Machine-learning estimates for materials that may not exist (not calculations):

ML-r2SCAN with HSE06's shift run on non-crystalline HfO2-La2O3-TiO2 (29.9 mol% TiO2 and 19.8 mol% La2O3, balance HfO2) (remark: a learned potential made the glass; this method failed a lab check) finished: predicted Tauc gap = 4.5 eV
ML-r2SCAN with HSE06's shift run on non-crystalline Y2O3-WO3-Ta2O5-PbO (25.2 mol% Y2O3, 18.7 mol% Ta2O5 and 8.6 mol% PbO, balance WO3) (remark: a learned potential made the glass; this method failed a lab check) finished: predicted Tauc gap = 4.3 eV
ML-r2SCAN with HSE06's shift run on amorphous Hf75Sr25 oxynitride with 31% N (remark: a learned potential made the glass; this method failed a lab check) finished: predicted Tauc gap = 3.6 eV
ML-r2SCAN with HSE06's shift run on non-crystalline Ta0.76Y0.24O1.67N0.39 (remark: a learned potential made the glass; this method failed a lab check) finished: predicted Tauc gap = 3.8 eV
ML-r2SCAN with HSE06's shift run on non-crystalline Al0.93La0.07O1.5 (remark: a learned potential made the glass; this method failed a lab check) finished: predicted Tauc gap = 6.2 eV
ML-r2SCAN with HSE06's shift run on non-crystalline Ta2O5-BaO-Y2O3 (41.1 mol% Ta2O5 and 14 mol% Y2O3, balance BaO) (remark: a learned potential made the glass; this method failed a lab check) finished: predicted Tauc gap = 5.2 eV
ML-r2SCAN with HSE06's shift run on non-crystalline Se37Te24Ti22S17 (remark: a learned potential made the glass; this method failed a lab check) finished: predicted Tauc gap = 1.1 eV
ML-r2SCAN with HSE06's shift run on non-crystalline Se72As14Ge14 (remark: a learned potential made the glass; this method failed a lab check) finished: predicted Tauc gap = 1.7 eV
ML-r2SCAN with HSE06's shift run on non-crystalline ZrO2-Ta2O5-HfO2 (25.8 mol% Ta2O5 and 18.9 mol% HfO2, balance ZrO2) (remark: a learned potential made the glass; this method failed a lab check) finished: predicted Tauc gap = 4.8 eV
ML-r2SCAN with HSE06's shift run on non-crystalline Te66Ge18Sb16 (remark: a learned potential made the glass; this method failed a lab check) finished: predicted Tauc gap = 0.5 eV
ML-r2SCAN with HSE06's shift run on non-crystalline SiO2-CaO-P2O5 (44 mol% CaO and 9.9 mol% P2O5, balance SiO2) (remark: a learned potential made the glass; this method failed a lab check) finished: predicted Tauc gap = 6.8 eV
ML-r2SCAN with HSE06's shift run on non-crystalline TiO2-HfO2-Ta2O5 (29.9 mol% HfO2 and 7 mol% Ta2O5, balance TiO2) (remark: a learned potential made the glass; this method failed a lab check) finished: predicted Tauc gap = 4.2 eV